Machine-learning estimates, not calculations

## Cmcm ScGe(001) on Pnma Sr2Si(001)
ML-predicted r2SCAN+rVV10 results
remark: this method failed a lab check: work of separation
W_sep: 1.2 J/m²

## Fm-3m Ag(100) on P4mm BaTiO3(110)
ML-predicted r2SCAN+rVV10 results
remark: this method failed a lab check: work of separation
W_sep: 0.8 J/m²

## tetragonal CuAl2 (110) with a tetragonal Cr5B3 (101) overlayer
ML-predicted r2SCAN+rVV10 results
W_sep: 4 J/m²

## P63/mmc Dy(10-10) on Im-3m Li(100)
ML-predicted r2SCAN+rVV10 results
W_sep: 1.3 J/m²

## orthorhombic PbZrO3 (100) with a tetragonal HfH2 (112) overlayer
ML-predicted r2SCAN+rVV10 results
remark: this method failed a lab check: work of separation
W_sep: 1.3 J/m²

## orthorhombic SiS2 (110) with a cubic Nb3Sn (110) overlayer
ML-predicted r2SCAN+rVV10 results
remark: this method failed a lab check: work of separation
W_sep: 1.7 J/m²

## orthorhombic YGe (010) with an orthorhombic Y3Ge5 (001) overlayer
ML-predicted r2SCAN+rVV10 results
W_sep: 1.8 J/m²

## monoclinic ZrS3 (001) with a trigonal Se (10-10) overlayer
ML-predicted r2SCAN+rVV10 results
W_sep: 0.2 J/m²

## Pm-3m YMg(100) on P21/c LaTaO4(100)
ML-predicted r2SCAN+rVV10 results
remark: this method failed a lab check: work of separation
W_sep: 1.8 J/m²

## anti-ThCr2Si2-type La2BiO2 (101) with a tetragonal CoPt (001) overlayer
ML-predicted r2SCAN+rVV10 results
W_sep: 2.1 J/m²

## Mg (0001)/HfC (001) (rock salt structure)
ML-predicted r2SCAN+rVV10 results
remark: this method has passed no lab check, and failed one on pairs that react
W_sep: 1.5 J/m²

## zircon-type HfSiO4 (100) with an orthorhombic RuSb2 (010) overlayer
ML-predicted r2SCAN+rVV10 results
W_sep: 0.7 J/m²

## β-SiB3 (100) with a hexagonal AlB2 (10-12) overlayer
ML-predicted r2SCAN+rVV10 results
remark: this method failed a lab check: work of separation
W_sep: 3 J/m²

## Au(001) on LaOCl(001) (matlockite structure)
ML-predicted r2SCAN+rVV10 results
remark: this method failed a lab check: a work of adhesion's change between two substrates
W_sep: 0.5 J/m²

## cubic CoSi2 (111) with a hexagonal Hf5Si3 (0001) overlayer
ML-predicted r2SCAN+rVV10 results
W_sep: 3.8 J/m²

## hexagonal Nb2AlC (0001) with a Heusler Co2MnSn (111) overlayer
ML-predicted r2SCAN+rVV10 results
W_sep: 5 J/m²